Surrogate-model predictions

α-quartz GeO2 [P3121], La on Ge's site next to Mn on Ge's site; ML-HSE06; binding energy of the complex (neutral defects, positive if bound) 1.68 eV